According to ML-r²SCAN with HSE06 band edges, an O interstitial in Nb2HfO7 (Pnna) (under the most favorable growth conditions for the defect) (remark: further charges may be stable) has a formation energy with Fermi level in mid gap of 2.05 eV.

At the ML-r²SCAN with HSE06 band edges level, Ni at the Ga position in Ga2Se3 (Cc) (under the most favorable growth conditions for the defect) (remark: further charges may be stable) shows a formation energy with Fermi level in mid gap of 0.46 eV.

According to an ML model of the study of a defect (r²SCAN+rVV10, against HSE06's band edges), a H monovacancy in NdH2I (P-3m1) (remark: further charges may be stable) has a defect's formation energy in mid-gap, under the growth that favours it of 0.04 eV.

According to ML-r²SCAN with HSE06 band edges, Ir at the Ca position in CaBa3Si2 (Ibam) (under the most favorable growth conditions for the defect) (remark: further charges may be stable) has a formation energy with Fermi level in mid gap of 2.11 eV.

According to ML-r²SCAN with HSE06 band edges, As at the O position in BaTlNaO3 (C2/c) (under the most favorable growth conditions for the defect) (remark: further charges may be stable) has a formation energy with Fermi level in mid gap of 5.03 eV.

According to an ML model of the study of a defect (r²SCAN+rVV10, against HSE06's band edges), a H interstitial in InP (P42/mnm) (remark: further charges may be stable) has a defect's formation energy in mid-gap, under the growth that favours it of 1.48 eV.

At the ML-r²SCAN with HSE06 band edges level, Ti at the Mg position in wurtzite-derived Mg2PN3 (under the most favorable growth conditions for the defect) (remark: further charges may be stable) shows a formation energy with Fermi level in mid gap of 1.99 eV.

According to ML-r²SCAN with HSE06 band edges, Se at the N position in SrCN2 (R-3m) (under the most favorable growth conditions for the defect) (remark: further charges may be stable) has a formation energy with Fermi level in mid gap of 3.85 eV.

At the ML-r²SCAN with HSE06 band edges level, N at the O position in InY3O6 (R-3) (under the most favorable growth conditions for the defect) (remark: further charges may be stable) shows a formation energy with Fermi level in mid gap of 3.10 eV.

According to an ML model of the study of a defect (r²SCAN+rVV10, against HSE06's band edges), Co at the Rh position in IrRh3Na4S8 (R-3m) (remark: further charges may be stable) has a defect's formation energy in mid-gap, under the growth that favours it of 0.30 eV.

According to ML-r²SCAN+rVV10 with HSE06 band edges, Ni at the Al position in Al2AsP (I-42d) (under the most favorable growth conditions for the defect) (remark: further charges may be stable) has a formation energy with Fermi level in mid gap of 1.99 eV.

According to an ML model of the study of a defect (r²SCAN, against HSE06's band edges), Te at the Ba position in Ti4SrBa3O12 (I4mm) (remark: further charges may be stable) has a defect's formation energy in mid-gap, under the growth that favours it of 0.68 eV.